| compound | space group | system | theory | formation energy E<sub>f</sub> [eV] |
|---|---|---|---|---|
| Fe3Ge | Pm-3m | neutral Ge vacancy, Ge-rich | ML-r2SCAN meta-GGA | 2.36 |
| orthorhombic Ag<sub>8</sub>Ru<sub>8</sub>O<sub>27</sub> | C222, #21 | V<sub>O</sub><sup>0</sup> defect, oxygen-rich environment | ML-r2SCAN meta-GGA | 0.43 |
| triclinic Mn<sub>3</sub>Nb<sub>2</sub>O<sub>8</sub> | P-1, #2 | V<sub>O</sub><sup>0</sup> defect, oxygen-rich environment | ML-r2SCAN meta-GGA | 5.36 |
| CaBe2N2 | P-3m1 | neutral N vacancy, N-rich | ML-r2SCAN meta-GGA | 5.12 |